These notes report only estimates from a machine-learned model of what the named methods would give, not calculations or measurements. Some random noise has been added.

In the surrogate HSE06 hybrid DFT description of the Ni–Zn complex (Ni$_\text{Ge}$–Zn$_\text{i}$) in zinc-blende Si$_{0.5}$Ge$_{0.5}$ (atomically ordered alloy), the association energy for neutral pair from neutral constituents (energy released on pairing) is 1.8 eV.
With the surrogate HSE06 hybrid DFT functional, the E_bind for neutral pair from neutral constituents (positive means attraction) for a substitutional manganese atom complexed with a substitutional platinum atom in diamond-cubic Ge (#227) works out to 0.9 eV.
Note on the Ni_i defect attached to a dopant-vacancy complex of composition Ge2V in diamond cubic Si (Fd-3m) (remark: all defects neutral): interstitial trapping energy with surrogate HSE06 hybrid DFT is 4.2 eV.
With the surrogate HSE06 hybrid DFT functional, the total binding energy (neutral cluster relative to all its separate neutral parts, positive if bound) for the dopant-decorated vacancy Sn3InV in Si works out to about 4.4 eV.
For a system consisting of a vacant site bordered by two Ge in substitutional positions in diamond cubic Si (Fd-3m) after capturing the vanadium interstitial, the surrogate HSE06 hybrid DFT incremental binding energy (separate cluster and interstitial minus the combined complex, all neutral) is 3.26 eV.
If you need the trapping energy (energy released when the neutral cluster binds one more neutral interstitial) for the S_i defect held at the vacancy-dopant cluster Ge3V in diamond cubic Si (Fd-3m), surrogate HSE06 hybrid DFT gives 4.4 eV.
In this work, the interstitial detachment energy (cost of moving the added interstitial far from the cluster, all species neutral) for the defect in Si-I made by adding the titanium interstitial to the vacancy-dopant cluster Mg2V at the surrogate HSE06 hybrid DFT level is about 1.5 eV.
For Au on Si's site next to Y on Si's site in zinc-blende SiGe (F-43m, an ordered alloy), the complex binding energy (neutral defects, isolated defects minus complex) expected from surrogate HSE06 hybrid DFT is about 0.70 eV.
Surrogate HSE06 hybrid DFT binding energy (positive if they attract) (between neutral defects) for H on Ge's site next to interstitial Zr in zinc-blende SiGe (F-43m, an ordered alloy): 2.81 eV.
